Rough figures, taken from calculations and perturbed at random

Task: estimate the approximate HSE06 result for the nearest-neighbour pair of the Ga_Si substitutional defect and substitutional C on the O site in α-quartz SiO2 [P3221] (remark: C_O–Ga_Si can rearrange into a lower defect).
Answer: binding energy (positive if they attract) (C_O(0) + Ga_Si(-1) → C_O–Ga_Si(-1)) -0.53 eV

Task: estimate the approximate HSE06 result for the nearest-neighbour configuration of the N_O substitutional defect and the N_O substitutional defect in monoclinic HfO2.
Answer: transition level above valence band (+3/+2) 1.79 eV

Task: estimate the approximate HSE06 result for bismuth replacing a silicon atom next to an extra, interstitial silicon atom in diamond cubic Si [Fd-3m].
Answer: transition level above valence band (0/-1) 0.91 eV

Task: estimate the approximate HSE06 result for an empty Zr lattice site adjacent to the H interstitial in HfZrO4 [Pc] (an ordered alloy) (remark: v_Zr–H_i(-5) may not be converged; v_Zr can rearrange into a lower defect).
Answer: binding energy of the -5 complex 0.66 eV

Task: estimate the approximate HSE06 result for the V_O-V_Zn pair in wurtzite ZnO.
Answer: complex binding energy, v_O(+2) + v_Zn(-2) → v_O–v_Zn(0) 2.38 eV

Q: What does approximate HSE06 give for Ti replacing a Mo atom in bulk 2H-MoS2?
A: The transition level above valence band (-1/-2) is 0.61 eV.

Task: estimate the approximate HSE06 result for a vacancy of Ga next to interstitial F in wurtzite GaN (remark: v_Ga–F_i(-4) may not be converged; v_Ga–F_i can rearrange into a lower defect; F_i can rearrange into a lower defect).
Answer: binding energy (positive if they attract) (v_Ga(-3) + F_i(-1) → v_Ga–F_i(-4)) -0.43 eV

Q: What does approximate HSE06 give for the nearest-neighbour pair of the V_O defect and La on the Zr sublattice in monoclinic ZrO2?
A: The E_C − ε(+2/+1) is 5.3 eV.

Task: estimate the approximate HSE06 result for Cl on O's site next to Zr on Al's site in α-Al2O3.
Answer: binding energy when E_F lies at the valence band's top -0.03 eV

Q: What does approximate HSE06 give for a nearest-neighbor pair of an O_N substitution and germanium on the aluminum site in wurtzite AlN [P63mc]?
A: The fixed-charge binding energy for Ge_Al(-1) + O_N(+1) → Ge_Al–O_N(0) is 2.42 eV.

Task: estimate the approximate HSE06 result for a complex of Ga occupying one As site and one Mg atom in place of a host Ga atom at nearest-neighbour separation in zinc-blende GaAs.
Answer: transition level above valence band (0/-1) 0.34 eV

Task: estimate the approximate HSE06 result for B on the Si sublattice as a nearest neighbour of the O vacancy in hafnon, HfSiO4 (remark: B_Si–v_O(-4) has rearranged away from the named sites; some electrons of B_Si–v_O(-4) may be the host's own; B_Si–v_O(-4) may not be converged; B_Si–v_O(-5) has rearranged away from the named sites; some electrons of B_Si–v_O(-5) may be the host's own; B_Si–v_O(-5) may not be converged).
Answer: -4/-5 level below the conduction band minimum 1.02 eV

Task: estimate the approximate r2SCAN result for Ti_i in charge state +4 in GeO2 [P3121] (α-quartz).
Answer: migration barrier (along [0 0 1]) 1.12 eV

Task: estimate the approximate HSE06 result for the first-neighbour pair formed by the Fe_Ga substitutional defect and the C-on-O substitution in β-Ga2O3.
Answer: binding energy (positive if they attract) (C_O(+3) + Fe_Ga(0) → C_O–Fe_Ga(+3)) 1.01 eV

Task: estimate the approximate HSE06 result for a nearest-neighbor pair of nitrogen in place of one germanium atom and boron replacing a germanium atom in Ge-I.
Answer: binding energy of the -4 complex -0.2 eV

Q: What does approximate HSE06 give for a single Sc vacancy as a nearest neighbour of substitutional N on the O site in cubic Sc2O3 [Ia-3]?
A: The binding energy for N_O(0) + v_Sc(0) → N_O–v_Sc(0) is 4.43 eV.

Task: estimate the approximate HSE06 result for the nearest-neighbour pair of Mo substituting for W and interstitial H in 2H-WS2.
Answer: binding energy (positive if they attract) (Fermi level at the conduction band's bottom) 0.27 eV

Q: What does approximate r2SCAN give for the Ru_Ti–V_Ti complex in TiC [Fm-3m] (rock-salt) (remark: The search reached its limit of time before it had tried every likely hop, so a lower path is likelier than usual; The C atoms round a vacancy of Ti can bond to each other in many ways, of which a search meets only some)?
A: The migration barrier (in all three dimensions) is 5.37 eV.

Task: estimate the approximate HSE06 result for S on As's site next to Zn on Ga's site in CuAu-I ordered InGaAs2 (an ordered alloy).
Answer: binding energy (positive if they attract) (between neutral defects) 1.1 eV

Task: estimate the approximate HSE06 result for Mg on the B site paired with the B vacancy in BN [F-43m] (remark: Mg_B–v_B(-4) may not be converged; Mg_B–v_B can rearrange into a lower defect).
Answer: transition level above valence band (-3/-4) 5.48 eV

Q: What does approximate r2SCAN give for the 0 state of diffusing O interstitials in CdTe [F-43m] (zinc-blende)?
A: The migration barrier (in all three dimensions) is 0.52 eV.

Task: estimate the approximate HSE06 result for the nearest-neighbour configuration of substitutional C on the Si site and a single N vacancy in beta-Si3N4 (remark: C_Si–v_N can rearrange into a lower defect).
Answer: 0/-1 level, VBM-referenced 3.51 eV

Task: estimate the approximate HSE06 result for nitrogen at an oxygen site beside nitrogen at an oxygen site in cuprite Cu2O.
Answer: energy released by the reaction N_O(-1) + N_O(0) → N_O–N_O(-1) 0.19 eV

Q: What does approximate r2SCAN give for arsenic migration by the interstitial mechanism in GaP [F-43m] (zinc-blende, charge +1)?
A: The migration energy (in all three dimensions) is 0.93 eV.

Q: What does approximate r2SCAN give for Ge_int carrying total charge 0 in orthorhombic YF3?
A: The kinetic barrier to long-range diffusion (along [0 1 0]) is 0.52 eV.

Q: What does approximate r2SCAN give for the interstitial B atom in hcp Ti?
A: The energy barrier for diffusion (excluding formation) (within the (0 0 1) plane) is 1.52 eV.

Q: What does approximate HSE06 give for a nearest-neighbor pair of substitutional N on the O sublattice and a Ca atom occupying an Y site in bixbyite Y2O3 (remark: the host may rearrange around Ca_Y–N_O(+5); Ca_Y–N_O(+5) may not be converged; the host may rearrange around Ca_Y(+1))?
A: The binding energy (positive if they attract) (Ca_Y(+1) + N_O(+4) → Ca_Y–N_O(+5)) is 1.47 eV.

Task: estimate the approximate HSE06 result for the Cl_C-Ga_Si pair in 4H-SiC [P63mc].
Answer: ε(+1/0) − E_V 2.94 eV

Task: estimate the approximate HSE06 result for the nearest-neighbour configuration of a vacancy on the In sublattice and one Mo atom in place of a host In atom in bixbyite In2O3 [Ia-3] (remark: the host may rearrange around Mo_In–v_In(+3)).
Answer: thermodynamic charge transition level (+3/0) from the valence band 1.04 eV

Task: estimate the approximate r2SCAN result for the 0 state of interstitially diffusing He in BAs (zinc-blende).
Answer: hopping barrier for long-range diffusion (in all three dimensions) 1.46 eV

Task: estimate the approximate HSE06 result for the La vacancy paired with the H_i defect at nearest-neighbour distance in rhombohedral LaAlO3 (remark: the host may rearrange around v_La–H_i(0)).
Answer: binding energy with pair and constituents neutral 6.8 eV

Task: estimate the approximate HSE06 result for a vacant O site beside an O vacancy in sinoite (Si2N2O).
Answer: transition level above valence band (+2/0) 1.86 eV